* TiHf₃Zn₂C₂ (P3m1, no. 156): ML-r2SCAN shear modulus G 76 GPa
* Hg₂Mo₅O₁₆ (P2/c, no. 13): ML-r²SCAN+rVV10 shear modulus G 24.0 GPa
* Ba₃Te₂O₉ (R3̄c, no. 167): ML-r²SCAN+rVV10 shear modulus G 32.7 GPa
* Hf9Cu14Ni4Hg7Pd2 (Cmmm): ML-r2SCAN shear modulus G 43.0 GPa
* BaSr₇H₂₄Ir₄Au₄ (P3m1, no. 156): ML-r2SCAN shear modulus G 25.3 GPa
* Li₂₁Mg₈Ta₇NbAg₃O₄₀ (P1̄, no. 2): ML-r2SCAN shear modulus G 70 GPa
* W₃As₂ (P4/mbm, no. 127): ML-r2SCAN shear modulus G 87 GPa
* Ti₂NbVW₂Zn (I4mm, no. 107): ML-r2SCAN shear modulus G 51 GPa
* Sr2Au2Ge (C2/m): ML-r2SCAN shear modulus G 20.4 GPa
* MoMn5Co6 (Immm): ML-r2SCAN shear modulus G 114 GPa
* Ag₄CdO₅ (I4/m, no. 87): ML-r2SCAN shear modulus G 29.1 GPa
* AgWO₂(AsO₄) (Pna2₁, no. 33): ML-r²SCAN+rVV10 shear modulus G 34.2 GPa
* Y9In15Co2Pd3Ru6 (P4/mmm): ML-r2SCAN shear modulus G 50 GPa
* Cu₄ZnAl (C2/m, no. 12): ML-r2SCAN shear modulus G 44.1 GPa
* NbGa₂CoGe₆Te₃Os₂ (P3m1, no. 156): ML-r2SCAN shear modulus G 66 GPa
* Sc₄Sn₆Rh₂O₁₅ (P3, no. 143): ML-r2SCAN shear modulus G 32.6 GPa
* K₄Pa₃Te₄As₂P₄ (Pnma, no. 62): ML-r2SCAN shear modulus G 16.9 GPa
* ZnSb₄P₂H₂ (C2/c, no. 15): ML-r2SCAN shear modulus G 10.3 GPa
* CsHf₄Si₆Te₂ (Cmmm, no. 65): ML-r²SCAN+rVV10 shear modulus G 55 GPa
* Ba2Sr3CaTa3In3O18 (P-1): ML-r2SCAN shear modulus G 81 GPa
* FrAsS3 (P21): ML-r²SCAN+rVV10 shear modulus G 7.1 GPa
* Sc₅PdCu₄ (P4/mmm, no. 123): ML-r2SCAN shear modulus G 44.4 GPa
* CuAs₂ (Pnnm, no. 58): ML-r²SCAN+D4 shear modulus G 38.4 GPa
* TaAl₆Pt₈W (Fd3̄m, no. 227): ML-r2SCAN shear modulus G 70 GPa